Estimates for ideal, clean interfaces

Ni(111) (Fm-3m)/GaN(111)A (F-43m) by ML-predicted r2SCAN+rVV10 (remark: this method failed a lab check: work of separation) → work of separation 3.99 J/m²
CaHBr(001) (P4/nmm)/Li<sub>2</sub>O(111) (Fm-3m) by ML-predicted r2SCAN+rVV10 → work of separation 0.21 J/m²
Pm-3m TmMg(100) on F-43m GaAs(110) by ML-predicted r2SCAN+rVV10 (remark: this method failed a lab check: work of separation) → work of separation 2.39 J/m²
Nb<sub>3</sub>Au(111) (Pm-3n)/Ti<sub>2</sub>O(0001) (P-3m1) by ML-predicted r2SCAN+rVV10 → work of separation 4.22 J/m²